Estimates for ideal, clean interfaces

At the ML-predicted r2SCAN+rVV10 level, a V (110) coating on MoN (0001) (remark: this method has passed no lab check, and failed one on pairs that react) shows an interfacial cleavage energy of 6.2 J/m².
At the ML-predicted r2SCAN+rVV10 level, Ru (10-10) [P6_3/mmc] grown on IrSi (010) [Pnma] shows a work of separation (WoS) of 4.5 J/m².
At the ML-predicted r2SCAN+rVV10 level, IrO2 (101) [P4_2/mnm] grown on Re (10-10) [P6_3/mmc] shows a work of separation (WoS) of 4.4 J/m².
According to ML-predicted r2SCAN+rVV10, HfB2 (10-11) [P6/mmm] grown on LaZn (110) [Pm-3m] has a work of separation (WoS) of 2.8 J/m².
According to ML-predicted r2SCAN+rVV10, Pnma BiF3(100) on P63mc CdS(11-20) has a work of separation (WoS) of 0.5 J/m².
At the ML-predicted r2SCAN+rVV10 level, P4/mmm MnPd(101) on R-3m KYS2(0001) (remark: this method failed a lab check: work of separation) shows a work of separation (WoS) of 0.4 J/m².
At the ML-predicted r2SCAN+rVV10 level, WSi2 (001) [I4/mmm] grown on ZnSe2 (100) [Pa-3] (remark: this method failed a lab check: work of separation) shows a work of separation (WoS) of 1.4 J/m².
According to ML-predicted r2SCAN+rVV10, P63/mmc CuAlO2(10-10) on I4/mmm Sr2TiO4(001) has a work of separation (WoS) of 0.6 J/m².
At the ML-predicted r2SCAN+rVV10 level, MgSc2S4 (110) [Fd-3m] grown on CsF (110) [Fm-3m] shows a work of separation (WoS) of 0.8 J/m².
According to ML-predicted r2SCAN+rVV10, P-6m2 LiPd(10-10) on I4/mmm NbGa3(112) has a work of separation (WoS) of 3 J/m².
According to ML-predicted r2SCAN+rVV10, P21/m TaS3(10-2) on Pm-3m Ni3Si(110) has a work of separation (WoS) of 2.2 J/m².
At the ML-predicted r2SCAN+rVV10 level, CoPt (101) [P4/mmm] grown on HfB12 (111) [Fm-3m] shows a work of separation (WoS) of 4.9 J/m².
At the ML-predicted r2SCAN+rVV10 level, Ti2GaN (0001) [P6_3/mmc] grown on MoO2 (001) [P4_2/mnm] shows a work of separation (WoS) of 3.9 J/m².
According to ML-predicted r2SCAN+rVV10, LaGaO3 (110) [Pnma] grown on SrTe (100) [Fm-3m] has a work of separation (WoS) of 0.7 J/m².
At the ML-predicted r2SCAN+rVV10 level, HfS2 (0001) [P-3m1] grown on 6H SiC (0001)A shows a work of separation (WoS) of 0.9 J/m².
At the ML-predicted r2SCAN+rVV10 level, Co2FeSi (110) [Fm-3m] grown on Cr3C2 (100) [Pnma] shows a work of separation (WoS) of 4.9 J/m².